To the reader: each result here is what a machine-learned model estimates the named functional would give, not a calculation or measurement. Some random noise has been added.

We consider a single sodium interstitial at the boundary between Ge(110) and a film of Nb₃Ga (remark: an idealized interface), for which the surrogate r2SCAN segregation energy per dopant atom is -0.2 eV.
This section concerns the Ag(111)/Ca-terminated CaTiO₃(010) boundary decorated with a sheet density of 6.9e14 sulfur atoms per cm² (remark: this method failed a lab check: a work of adhesion's change between two substrates), whose work of separation (relaxed, with the impurity staying on whichever surface gives the lower energy) in surrogate r²SCAN+rVV10 is 0.8 J/m2.
Surrogate HSE06 predicts the neutral-state binding energy for gold at a site normally held by Mo with an added ruthenium atom on top of the layer as its nearest neighbour in 1L-MoS₂ to be 4.5 eV.
Surrogate r2SCAN best-site segregation energy for the Gd (hcp)/SiGe(100) interface with a single chromium interstitial (remark: an idealized interface): -3.95 eV.
Within the surrogate HSE06 approximation, the binding energy Eb for neutral defects (isolated defects minus complex) for Sb substituting for O next to Sb substituting for In in monoclinic InGaZnO4 (P2/m, ordered arrangement of the alloy atoms) takes the value about 1.1 eV.
The surrogate HSE06 binding energy (positive if they attract) (between neutral defects) for a defect pair of Cl substituting for S and Co substituting for W in 2H-S₂W (P6₃/mmc, hexagonal) is 2.48 eV.
Turning to substitutional niobium complexed with a zinc interstitial defect in Si-I, the surrogate HSE06 Eb (energy cost of separating the pair) for neutral defects amounts to 3.12 eV.
Based on surrogate r2SCAN, the segregation energy (best interface site versus semiconductor bulk, negative values favour pile-up) for one zinc atom in place of a host Si atom at an interface site in the GdSi₂/Si(110) stack (remark: an idealized interface) is estimated at about -2.4 eV.
For a complex of Ru incorporated on the B sublattice and C incorporated on the N sublattice in h-BN (P63/mmc), the binding energy of the complex (positive means attraction) for neutral defects at the surrogate HSE06 level of theory is 1.5 eV.
Going by surrogate HSE06, the binding energy for an added hydrogen atom on top of the layer and the antimony-on-Mo substitution in adjacent positions in the 1L-MoTe₂ lattice (remark: all defects neutral) should be 1.4 eV.
In surrogate HSE06, the cluster binding energy (isolated neutral vacancy and dopants minus the neutral cluster) associated with the BSe2V cluster in α-germanium is about 4.6 eV.
For tungsten at an interstitial site at the Y₃Si₅/Ge(111) interface (remark: an idealized interface), the best-site segregation energy at the surrogate r2SCAN level of theory is -1.54 eV.
The surrogate r2SCAN functional places the segregation energy (minimum dopant energy over interface sites minus its energy within the semiconductor) for the B_Si substitutional defect where RuZn₃ meets Si(100) (remark: an idealized interface) at -1.15 eV.
If surrogate r2SCAN is used for the titanium interstitial at the interface of ScNi₂Ga on Si(100) (remark: an idealized interface), the resulting interfacial segregation energy is -1.4 eV.
